Estimated by a model fitted to DFT

compound  symmetry  system  method  remark  result
monoclinic HfO2  P21/c  In at a Hf site paired with La on the Hf site  ML-HSE06  -  binding energy (positive if they attract) (Fermi level at mid-gap) -0.06 eV
HfSiO4  I41/amd  0 state of Ta_i, zircon-type  surrogate HSE06  -  activation energy for migration 0.75 eV
β-Ga2O3  -  interstitial Be atom adjacent to Ti at a site normally held by Ga  surrogate HSE06  shallow levels aren't counted  ε(+3/+2) − E_V 2.74 eV
InGaZnO4  P2/m  missing Ga atom beside Si on the Zn site, an ordered alloy  ML-predicted HSE06  shallow levels aren't counted  +2/0 transition level relative to the CBM (downward) 1.94 eV
diamond cubic Si  -  nearest-neighbor pair of interstitial cobalt and gold on the silicon site  estimated HSE06  -  Fermi-level-dependent binding energy at the valence band's top 0.46 eV
wurtzite AlN  -  W substituting for Al beside Hf substituting for Al  surrogate HSE06  shallow levels aren't counted  ε(+3/+2) above the valence band maximum 1.83 eV
α-quartz SiO2  -  +1 state of the interstitial Hf atom  ML-predicted r2SCAN  -  activation energy for migration 1.06 eV
zinc-blende SiC  -  nearest-neighbour configuration of Cl substituting for C and P substituting for Si  estimated HSE06  shallow levels aren't counted  ε(+3/+2) − E_V 0.47 eV
wurtzite GaN  -  Mn_Ga substitutional defect as a nearest neighbour of an extra Fe atom between lattice sites  ML-HSE06  shallow levels aren't counted  ε(+1/0) referenced to the valence band edge 1.36 eV
ZnS  -  N_S bound to a nearest-neighbour S vacancy with charge -1, zinc-blende  surrogate HSE06  -  migration enthalpy 2.68 eV
wurtzite ZnO  P63mc  nearest-neighbor pair of a Ti_Zn substitution and a Be_Zn substitution  surrogate HSE06  shallow levels aren't counted  location of ε(+2/+1) above the valence band edge 2.33 eV
cubic Sc2O3  Ia-3  nearest-neighbor pair of an extra, interstitial potassium atom and fluorine on the oxygen site  ML-HSE06  -  binding energy of the pair in charge state 0 0.75 eV